Machine-learning estimates, not calculations

{"compound": "β-Ga2O3", "system": "B_Ga-Ge_Ga complex", "method": "ML-HSE06", "remark": "shallow levels aren't counted", "thermodynamic +2/+1 level above the valence band [eV]": 0.29}
{"compound": "ZrSiO4", "space_group": "I41/amd", "system": "Lu_Zr substitution paired with a missing O atom", "method": "ML-estimated HSE06", "fixed-charge binding energy (q = -1) [eV]": 0.15}
{"compound": "CuAu-I ordered In0.5Ga0.5As", "space_group": "P-4m2, tetragonal", "system": "complex formed by an indium vacancy and the vanadium interstitial, an ordered alloy", "method": "surrogate HSE06 hybrid DFT", "association energy for V(In)[1-] + vanadium(i)[1+] -> (V(In)-vanadium(i))[0] (positive means attraction) [eV]": 2.46}
{"compound": "orthorhombic Si2N2O", "system": "As on N's site next to C on N's site", "method": "ML-HSE06", "remark": "shallow levels aren't counted", "location of ε(0/-1) above the valence band edge [eV]": 2.87}
{"compound": "zinc-blende GaAs", "system": "nearest-neighbor pair of an extra, interstitial K atom and a Fe_Ga substitution", "method": "ML-predicted HSE06", "remark": "shallow levels aren't counted", "ε(+1/0) above the valence band maximum [eV]": 0.16}
{"compound": "bulk 2H-MoS2", "system": "Hf occupying one Mo site and Ti at a site normally held by Mo side by side", "method": "ML-HSE06", "remark": "shallow levels aren't counted", "ε(-1/-2) referenced to the valence band edge [eV]": 0.51}
{"compound": "cubic BN", "system": "single Sb atom replacing B directly beside substitutional O on the N site", "method": "ML-HSE06", "binding energy for O_N(0) + Sb_B(0) → O_N–Sb_B(0) [eV]": 3}
{"compound": "alpha-Al2O3", "space_group": "R-3c", "system": "single Be atom replacing Al with the Ag_Al substitutional defect as its nearest neighbour", "method": "estimated HSE06", "binding energy (positive if they attract) (Ag_Al(-1) + Be_Al(-1) → Ag_Al–Be_Al(-2)) [eV]": 0.1}